ML-DFT-r2SCAN gives Au5 Pd6 Y1 (Cmmm) an imaginary dielectric function ε2 (interband only) at 0.5 eV of 45.5. ML-DFT-r2SCAN gives Cd1 La2 N1 Pt1 (P4/mmm) an imaginary dielectric function ε2 (interband only) at 0.5 eV of 43.2. ML-DFT-r2SCAN gives Sr3Cu2Ga4 (C2/m) an imaginary dielectric function ε2 (interband only) at 0.5 eV of 52. ML-r2SCAN+rVV10 gives Ba2 Ir1 Mn1 Si2 (P-4m2) an imaginary dielectric function ε2 (interband only) at 0.5 eV of 25.4. ML-DFT-r2SCAN predicts that Ga3 Rh1 Ru2 (Pmc2₁) has an imaginary dielectric function ε2 (interband only) at 0.5 eV of 59. ML-DFT-r2SCAN gives CaLaGa4 (Immm) an imaginary dielectric function ε2 (interband only) at 0.5 eV of 28.8. ML-DFT-r2SCAN gives Ag1 Ba1 Tl3 (I4mm) an imaginary dielectric function ε2 (interband only) at 0.5 eV of 50. ML-DFT-r2SCAN predicts that SrRh4As12 (Im-3) has an imaginary dielectric function ε2 (interband only) at 0.5 eV of 39.6. ML-DFT-r2SCAN predicts that Nd7Sc3Rh7C15 (Amm2) has an imaginary dielectric function ε2 (interband only) at 0.5 eV of 18.9. ML-DFT-r2SCAN gives Ag1 Ni2 Y2 (Cmmm) an imaginary dielectric function ε2 (interband only) at 0.5 eV of 57. ML-DFT-r2SCAN predicts that Ga1 Pt2 Zr2 (C2/c) has an imaginary dielectric function ε2 (interband only) at 0.5 eV of 78. ML-r2SCAN+rVV10 predicts that Cr3 Cu10 Se24 Ta6 (Amm2) has an imaginary dielectric function ε2 (interband only) at 0.5 eV of 6.3. ML-DFT-r2SCAN gives La4Y2Si3Ag10 (C2/m) an imaginary dielectric function ε2 (interband only) at 0.5 eV of 56. ML-DFT-r2SCAN predicts that Pd1 Pt4 Sr1 (P-6m2) has an imaginary dielectric function ε2 (interband only) at 0.5 eV of 58. ML-DFT-r2SCAN predicts that Ca5 In4 Sc1 (P4/mmm) has an imaginary dielectric function ε2 (interband only) at 0.5 eV of 52. ML-DFT-r2SCAN gives B24 In3 Sc8 Sn1 (Pbam) an imaginary dielectric function ε2 (interband only) at 0.5 eV of 49.